Estimates, from a fitted model

For each compound: ML-estimated bandgap [eV]; ML-estimated volume per atom V₀ [Å³ per atom]; ML-estimated incompressibility [gigapascals]; ML-estimated formation enthalpy [eV per atom]
Nd0.05La0.95CrTeO6 | 2.95, 13.22, 140, -2.38
Ti0.92Zr0.08O2 (I41/amd) | 3.19, 11.35, 180, -3.28
RbBiTe3O8 | 3.23, 17.35, 35, -1.30
Rb2HfTeO6 | 3.74, 13.74, 150, -2.34
Rb0.4Cs0.6Br | 6.86, 41.2, 15, -2.08
Ba3FeS4I | 1.73, 29.6, 37, -1.87
KErSiS4 | 3.57, 24.3, 30, -1.64
Rb4LaYb3Se8 | 2.06, 30.4, 39, -1.88
PdS1.98Se0.02 | 0.75, 19.07, 42, -0.27
Na1.001Sr0.998Ce0.001PO4 | 7.41, 12.80, 73, -3.01
GaSb0.85Bi0.15 | 0.36, 28.8, 58, -0.18
TlAlI3 | 3.04, 40.0, 13, -0.77
Ba3Sc2CrO9 | 2.23, 13.90, 130, -3.18
K10Hg4Ge4S17 | 2.80, 26.6, 24, -0.94
LiTa3Ti2S12 | 0.73, 19.88, 49, -1.23
K2Ge0.04Pd0.96Cl4 | 1.89, 29.1, 14, -1.64